Fe₂Co₃Si₁₅ [Amm2, #38] by ML-r2SCAN → λ × ρ0 35.8 ×10⁻¹⁶ Ω m²
BaCa₂Al₂Ga₂Cu₇ [Imm2, #44] by ML-r2SCAN → λ × ρ0 17.7 ×10⁻¹⁶ Ω m²